Machine-learning estimates, not calculations

[estimated r²SCAN+rVV10] CuAu(101)/Y2O3(110) interface (remark: this method failed a lab check: a work of adhesion's change between two substrates): ideal work of separation (W_sep) = 1.04 J/m²
[estimated r²SCAN+rVV10] Mo2B(211) [I4/mcm]/LaRh(001) [Cmcm] interface: separation work = 2.99 J/m²
[estimated r²SCAN+rVV10] Pnnm RuSb2(101) on P42/ncm AuBr(001): separation work = 0.37 J/m²
[estimated r²SCAN+rVV10] LiTl(100) [Pm-3m]/HoMg(100) [Pm-3m] interface: separation work = 1.92 J/m²
[estimated r²SCAN+rVV10] Fm-3m ThP(100) on Pm-3m NdZn(100): separation work = 1.8 J/m²
[estimated r²SCAN+rVV10] NiTiO3(0001) [R-3]/Ca2AsI(0001) [R-3m] interface: separation work = 0.4 J/m²
[estimated r²SCAN+rVV10] YH2(110) [Fm-3m]/CdAs2(100) [I4122] interface (remark: this method failed a lab check: work of separation): separation work = 1.69 J/m²
[estimated r²SCAN+rVV10] Nb(111) [Im-3m]/PbTiO3(100) [P4mm] interface (remark: this method failed a lab check: work of separation): separation work = 2.77 J/m²
[estimated r²SCAN+rVV10] Pbcn W2C(010) on P-3m1 AgScSe2(10-12) (remark: this method failed a lab check: work of separation): separation work = 2.27 J/m²
[estimated r²SCAN+rVV10] HfB2(0001) [P6/mmm]/CaTi2O4(001) [Cmcm] interface: separation work = 2.66 J/m²
[estimated r²SCAN+rVV10] P63/mmc Mg(0001) on Fm-3m K2Te(110) (remark: this method failed a lab check: work of separation): separation work = 0.42 J/m²
[estimated r²SCAN+rVV10] Immm Ti3B4(001) on Fm-3m Ag(110): separation work = 2.29 J/m²